Compound, Space group, Functional, Surface energy γ [J m⁻²]
(100) tetragonal CaRuGa6 surface, "P4/mmm, #123", ML-DFT (r2SCAN), 1.02